Machine-learning estimates.

WC-type RuC, carbon hopping between interstitial positions, path: the easiest | ML-r²SCAN on a learned potential's paths | E_mig: 0.93 eV
Ti2Pd3 contact to AlGaN2(000-1) | ML-r²SCAN with HSE06 band edges (remark: this method failed a lab check) | Φ_Bn: 1.73 eV